Values estimated by a neural network for materials that may not exist (not first-principles results).

Mg(SCN)2 (#15)
functional: ML-r2SCAN meta-GGA
elastic constant (C13): 15 GPa

Nb3CoB7 (#63)
functional: ML-r2SCAN meta-GGA
elastic constant (C13): 170 GPa

Hf4RhN2 (#63)
functional: ML-r2SCAN meta-GGA
elastic constant (C13): 131 GPa

LuVGe (I4/mmm)
functional: ML-r2SCAN meta-GGA
elastic constant (C13): 51 GPa

YMg2Ag2In2 (#166)
functional: ML-r2SCAN meta-GGA
elastic constant (C13): 33 GPa

Y4Nb4Os (I4/mmm)
functional: ML-r2SCAN meta-GGA
elastic constant (C13): 63 GPa

CaAuMg11 (#12)
functional: ML-r2SCAN meta-GGA
elastic constant (C13): 27 GPa

Sr4Dy4Rh5C12 (#12)
functional: ML-r2SCAN meta-GGA
elastic constant (C13): 66 GPa

ScPt3Al (#65)
functional: ML-r2SCAN meta-GGA
elastic constant (C13): 138 GPa

V2Rh5Pt (Amm2)
functional: ML-r2SCAN meta-GGA
elastic constant (C13): 178 GPa

NaCa3Al5SiO13 (#1)
functional: ML-r2SCAN meta-GGA
elastic constant (C13): 61 GPa

Ca10Pd3RhAu2 (P-3m1)
functional: ML-r2SCAN meta-GGA
elastic constant (C13): 29 GPa

YInSnS (#166)
functional: ML-r²SCAN+rVV10
elastic constant (C13): 33 GPa

CuTe2S4 (#166)
functional: ML-r2SCAN meta-GGA
elastic constant (C13): 25 GPa

C5H9N2O8Tm (#20)
functional: ML-r²SCAN+rVV10
elastic constant (C13): 36 GPa

Ga2C (#166)
functional: ML-r²SCAN+rVV10
elastic constant (C13): 24 GPa

CaGeSeO6 (#163)
functional: ML-r²SCAN+rVV10
elastic constant (C13): 54 GPa

Li4LaHo3Se10 (#2)
functional: ML-r2SCAN meta-GGA
elastic constant (C13): 29 GPa

KDyTe2 (#166)
functional: ML-r²SCAN+rVV10
elastic constant (C13): 20 GPa

Hf2Ta2AlC3 (#194)
functional: ML-r2SCAN meta-GGA
elastic constant (C13): 126 GPa

In3WO6 (#38)
functional: ML-r2SCAN meta-GGA
elastic constant (C13): 109 GPa

Th3UC4 (Cm)
functional: ML-r2SCAN meta-GGA
elastic constant (C13): 85 GPa

Mn12In8Fe14Cu3Ag2 (#65)
functional: ML-r2SCAN meta-GGA
elastic constant (C13): 80 GPa

Hf2ZrVPtSe6 (P3)
functional: ML-r²SCAN+rVV10
elastic constant (C13): 45 GPa

MgMnGeO4 (#91)
functional: ML-r²SCAN+U
elastic constant (C13): 127 GPa

Mg3Zr15P5 (#82)
functional: ML-r2SCAN meta-GGA
elastic constant (C13): 70 GPa

BaYCoO4 (Cm)
functional: ML-r²SCAN+U
elastic constant (C13): 83 GPa

SrCaAgTe3 (#63)
functional: ML-r²SCAN+rVV10
elastic constant (C13): 27 GPa

BaCaLaYBi6Sb6 (#8)
functional: ML-r²SCAN+rVV10
elastic constant (C13): 29 GPa

Y3In5 (#63)
functional: ML-r2SCAN meta-GGA
elastic constant (C13): 45 GPa

Ca3ZnAl2 (Cmmm)
functional: ML-r2SCAN meta-GGA
elastic constant (C13): 33 GPa

SrNiRhPd (P63/mmc)
functional: ML-r2SCAN meta-GGA
elastic constant (C13): 46 GPa